- P2_1/c Ba2TiO4(001) with a Cmcm Sr3Sn2O7(100) overlayer: ML-r2SCAN+rVV10 with HSE06 band edges VBO (Sr3Sn2O7 relative to Ba2TiO4) 0.14 eV
- amorphous Ca62Sb38 oxide: ML-r2SCAN+rVV10 (remark: a learned potential made the glass) mass density 4.24 g/cm3